Surrogate-model predictions

Formula	Symmetry	Case	Method	Remark	Result
anatase (TiO2)	-	Na_Ti-Sr_Ti pair	ML-predicted HSE06	-	fixed-charge binding energy for Na_Ti(0) + Sr_Ti(0) → Na_Ti–Sr_Ti(0) 0.94 eV
zinc-blende BN	-	W_B-C_i complex	ML-HSE06	shallow levels aren't counted	ε(+2/+1) − E_V 1.65 eV
ZrSiO4	I41/amd	Fe_Zr-Lu_Zr complex	ML-predicted HSE06	-	pair binding energy (Fe_Zr(-1) + Lu_Zr(-1) → Fe_Zr–Lu_Zr(-2)) -0.25 eV
rutile GeO2	-	nearest-neighbor pair of N on the O site and a K atom occupying a Ge site	surrogate HSE06	-	binding energy (positive if they attract) (K_Ge(-3) + N_O(0) → K_Ge–N_O(-3)) -0.01 eV
β-Ga2O3	-	Mo_Ga-Fe_i pair	surrogate HSE06	shallow levels aren't counted	transition level for +3/+2 relative to the VBM 1.75 eV
sinoite (Si2N2O)	-	Al on Si's site next to P on O's site	surrogate HSE06	-	binding energy (positive if they attract) (Al_Si(-1) + P_O(-1) → Al_Si–P_O(-2)) -1.15 eV
Y2O3	Ia-3	As_O with a neighbouring V_O [-1], bixbyite	ML-estimated r2SCAN	-	migration barrier 2.89 eV
hafnon, HfSiO4	-	Cd on Hf's site next to P on Si's site	estimated HSE06	shallow levels aren't counted	+1/0 level, VBM-referenced 0.54 eV
silicon	-	I_Si–V_Si complex carrying total charge +1	estimated r2SCAN	-	kinetic barrier to long-range diffusion 1.9 eV
wurtzite AlN	-	substitutional Mg on the Al sublattice paired with interstitial Ni	estimated HSE06	-	pair binding energy at total charge 0 0.91 eV
monoclinic HfO2	P21/c	1NN complex of a single Hf vacancy with a single Ag atom replacing Hf	ML-predicted HSE06	shallow levels aren't counted	transition level above valence band (-1/-2) 1.78 eV
zinc-blende GaAs	-	1NN complex of the Li-on-Ga substitution with Nb occupying one Ga site	ML-estimated HSE06	shallow levels aren't counted	thermodynamic 0/-1 level above the valence band 0.94 eV